Machine-learning estimates, not calculations

Within estimated r2SCAN+rVV10, Mo(100) (Im3̄m) covered by IrO₂(101) (P4₂/mnm) is found to have a work per unit area to separate the interface into two free surfaces of 4.6 J/m². Within estimated r2SCAN+rVV10, P-3m1 SnSe2(0001) on R-3m NaHF2(01-12) is found to have a work per unit area to separate the interface into two free surfaces of 0.2 J/m². Within estimated r2SCAN+rVV10, MgPd(110) (Pm3̄m) covered by Nb₂AlC(101̄0) (P6₃/mmc) is found to have a work per unit area to separate the interface into two free surfaces of 2 J/m². Fd-3m HfMo2(111) on Pnma Sr2Si(100) was studied in estimated r2SCAN+rVV10 (remark: this method failed a lab check: work of separation), where its work per unit area to separate the interface into two free surfaces equals 2.1 J/m².